Surrogate-model predictions

surrogate r2SCAN+rVV10 gives yttrium monosilicide (010) with a LaGa₂(101̄2) overlayer a separation work of 1.6 J m-2. surrogate r2SCAN+rVV10 predicts that Cu₂MgSiS₄(110) with a nickel arsenide (101̄1) overlayer (remark: this method failed a lab check: work of separation) has a separation work of 0.8 J m-2. surrogate r2SCAN+rVV10 gives niobium monoboride (001) with an indium(101) overlayer a separation work of 2.5 J m-2. surrogate r2SCAN+rVV10 predicts that cubic hafnium oxide (110) with a Sr₃SiO(100) overlayer has a separation work of 1.1 J m-2. surrogate r2SCAN+rVV10 gives gold(111) with a discandium carbide (0001) overlayer a separation work of 3.4 J m-2. surrogate r2SCAN+rVV10 gives KTbS₂(101̄4) with a monoclinic molybdenum dioxide (100) overlayer (remark: this method failed a lab check: work of separation) a separation work of 0.9 J m-2. surrogate r2SCAN+rVV10 predicts that β-W(110) with a nickel(100) overlayer has a separation work of 5.2 J m-2. surrogate r2SCAN+rVV10 predicts that scandium(III) selenide (001) with an arsenic(0001) overlayer (remark: this method failed a lab check: work of separation) has a separation work of 0.4 J m-2.